{"compound": "SrTh(BO3)2", "space_group": "No. 148", "method": "ML-DFT-r2SCAN", "static dielectric constant": 12.4}
{"compound": "Zn2As2S6", "space_group": "No. 12", "method": "ML-r2SCAN and r2SCAN+rVV10", "static dielectric constant": 13.4}
{"compound": "Li3MoCl6", "space_group": "C2/m", "method": "ML-r2SCAN+U+rVV10 and HSE06", "static dielectric constant": 7.9}
{"compound": "MgIn4O7", "space_group": "No. 15", "method": "ML-DFT-r2SCAN", "static dielectric constant": 11.6}
{"compound": "calcium scandium oxide", "space_group": "No. 212", "method": "ML-r2SCAN and HSE06", "static dielectric constant": 14.6}
{"compound": "Nb3ReI7", "space_group": "No. 156", "method": "ML-r2SCAN and r2SCAN+rVV10", "static dielectric constant": 9.7}
{"compound": "FrFeF3", "space_group": "No. 15", "method": "ML-r2SCAN+U and HSE06", "static dielectric constant": 7.6}
{"compound": "Cd3PbTi8F40", "space_group": "No. 8", "method": "ML-PBE0", "static dielectric constant": 10.8}